ML-r2SCAN gives Mg8RhIr2 (C2/m) a L* of 80. ML-r2SCAN gives YFeGe3 (Pm-3m) a L* of 79. ML-r2SCAN+rVV10 predicts that CuGe4Te4Au (C2/m) has a L* of 80. ML-r2SCAN gives Y3HgSe2 (Immm) a L* of 70.